Machine-learning estimates, not calculations

surrogate r2SCAN+rVV10 gives PdCoO$_{2}$ (0001) on top of Ta$_{5}$Si$_{3}$ (110) a work of separation W$_{sep}$ of 5.89 J/m^2.

surrogate r2SCAN+rVV10 predicts that AuZn (110) on top of AgGaTe$_{2}$ (101) (remark: this method failed a lab check: work of separation) has a work of separation W$_{sep}$ of 1.05 J/m^2.

surrogate r2SCAN+rVV10 gives the interface between Ni (001) and Al$_{2}$SiO$_{5}$ (101) (remark: this method failed a lab check: a work of adhesion's change between two substrates) a work of separation W$_{sep}$ of 1.23 J/m^2.

surrogate r2SCAN+rVV10 gives Cmmm Ta5B6(010) on I41/a BaAu2O4(100) (remark: this method failed a lab check: work of separation) a work of separation W$_{sep}$ of 4.9 J/m^2.

surrogate r2SCAN+rVV10 predicts that TaB (001) on top of TaBO$_{4}$ (110) (remark: this method failed a lab check: work of separation) has a work of separation W$_{sep}$ of 2.01 J/m^2.

surrogate r2SCAN+rVV10 gives YVO$_{4}$ (110) on top of rhombohedral Ga$_{2}$O$_{3}$ (10$\bar{1}$1) a work of separation W$_{sep}$ of 1.17 J/m^2.

surrogate r2SCAN+rVV10 predicts that Nb$_{3}$Al$_{2}$C (100) on top of Al (100) has a work of separation W$_{sep}$ of 3.29 J/m^2.

surrogate r2SCAN+rVV10 gives trigonal SiO$_{2}$ (10$\bar{1}$0) on top of GdScO$_{3}$ (110) a work of separation W$_{sep}$ of 3.17 J/m^2.

surrogate r2SCAN+rVV10 predicts that Ta$_{5}$N$_{6}$ (0001) on top of CdTe (110) (remark: this method failed a lab check: work of separation) has a work of separation W$_{sep}$ of 1.52 J/m^2.

surrogate r2SCAN+rVV10 gives Ta (110) on top of Ta$_{3}$B$_{2}$ (100) a work of separation W$_{sep}$ of 5.27 J/m^2.

surrogate r2SCAN+rVV10 gives the interface between Pd (001) and KCl (110) (remark: this method failed a lab check: a work of adhesion's change between two substrates) a work of separation W$_{sep}$ of 0.65 J/m^2.

surrogate r2SCAN+rVV10 predicts that Pm-3n V3Sb(111) on P63/mmc Lu(0001) has a work of separation W$_{sep}$ of 3.53 J/m^2.

surrogate r2SCAN+rVV10 predicts that LuPd (100) on top of BaWO$_{4}$ (112) (remark: this method failed a lab check: work of separation) has a work of separation W$_{sep}$ of 1.42 J/m^2.

surrogate r2SCAN+rVV10 predicts that YH$_{2}$ (111) on top of Sc$_{2}$C (0001) has a work of separation W$_{sep}$ of 1.64 J/m^2.

surrogate r2SCAN+rVV10 gives TiAl$_{3}$ (001) on top of Hf (0001) a work of separation W$_{sep}$ of 4.18 J/m^2.

surrogate r2SCAN+rVV10 predicts that P63/mcm Zr5Al3C(0001) on P3121 GaPO4(0001) (remark: this method failed a lab check: work of separation) has a work of separation W$_{sep}$ of 3.49 J/m^2.

surrogate r2SCAN+rVV10 gives Pt(111) on LaInO3(100) (orthorhombic perovskite structure) (remark: this method failed a lab check: a work of adhesion's change between two substrates) a work of separation W$_{sep}$ of 1.76 J/m^2.

surrogate r2SCAN+rVV10 predicts that Nb$_{3}$Pt (110) on top of Li$_{2}$Se (110) (remark: this method failed a lab check: work of separation) has a work of separation W$_{sep}$ of 1.51 J/m^2.

surrogate r2SCAN+rVV10 gives the interface between Pt (001) and ZrC (001) (remark: this method has passed no lab check, and failed one on pairs that react) a work of separation W$_{sep}$ of 3.91 J/m^2.

surrogate r2SCAN+rVV10 gives AuSn (0001) on top of K$_{3}$P (0001) (remark: this method failed a lab check: work of separation) a work of separation W$_{sep}$ of 1.55 J/m^2.

surrogate r2SCAN+rVV10 predicts that Ta$_{4}$AlC$_{3}$ (0001) on top of Pd$_{3}$Te$_{2}$ (010) has a work of separation W$_{sep}$ of 3.29 J/m^2.

surrogate r2SCAN+rVV10 predicts that Co$_{2}$Si (100) on top of trigonal GeO$_{2}$ (01$\bar{1}$1) (remark: this method failed a lab check: work of separation) has a work of separation W$_{sep}$ of 2.55 J/m^2.

surrogate r2SCAN+rVV10 gives P4/mmm TaRu(101) on R-3m AgScO2(01-12) (remark: this method failed a lab check: work of separation) a work of separation W$_{sep}$ of 2.46 J/m^2.

surrogate r2SCAN+rVV10 gives P63/mcm Y5Si3(10-10) on Fm-3m NbN(100) a work of separation W$_{sep}$ of 2.15 J/m^2.